# ML estimates for materials that may not exist

Task: estimate the ML-r²SCAN result for a dilute Ru solute in Cu in I-43m.
Answer: enthalpy of solution from the pure element 0.93 eV

Task: estimate the ML-r2SCAN+rVV10 result for TiAl(001)/ZnGa2O4(110) (remark: this method failed a lab check).
Answer: interfacial work of separation 3.75 J m⁻²